However they are worded, all statements below give machine-learned estimates of the named method's results, not calculations or measurements. Some random noise has been added.

Result for Mo at an interstitial site added to a vacant site bordered by four Sb in substitutional positions in silicon, estimated HSE06 level, interstitial detachment energy (cost of moving the added interstitial far from the cluster, all species neutral): about 1.6 eV.
Going by estimated HSE06, the trap binding energy (last interstitial only, all species neutral, positive if trapped) for Pd at an interstitial site bound to a vacant site bordered by four Ga in substitutional positions in Ge (Fd-3m) should be 3.1 eV.
We consider a vacant site bordered by two N in substitutional positions in Ge (Fd-3m) after capturing a single Nb interstitial (remark: all defects neutral), for which the estimated HSE06 stepwise interstitial binding energy is 4.3 eV.
In the case of Be on a host lattice site and a single Cu atom replacing Si on neighbouring sites in Si (Fd-3m), the neutral-state binding energy from estimated HSE06 is 0.7 eV.
Estimated HSE06 | a pair of adjacent defects in germanium comprising the C_i defect and the Mn_Ge substitutional defect | binding energy (drop in energy from two distant neutral defects to one neutral pair) | 2.59 eV
Question: For one In atom in place of a host Si atom in the first coordination shell of a single Co interstitial in SiGe, what is the binding energy (drop in energy from two distant neutral defects to one neutral pair) in estimated HSE06? Answer: 1.5 eV.
[estimated HSE06] The defect binding energy (pair and separate parts all uncharged, positive means bound) for a defect pair in germanium with an extra Al atom between lattice sites next to Mn occupying one Ge site is 2.3 eV.
Method: estimated HSE06; property: binding energy (energy released when two neutral defects form a neutral pair); structure: the Sr_Si substitutional defect directly beside Ni at an interstitial site in silicon; value: 2.08 eV.
The entry for a defect pair in SiGe, ordered as zinc blende (the real alloy is random) with the Li_i defect next to one Sb atom in place of a host Si atom records the estimated HSE06 binding energy (neutral pair relative to its separate neutral parts, positive if bound) as about 0.5 eV.
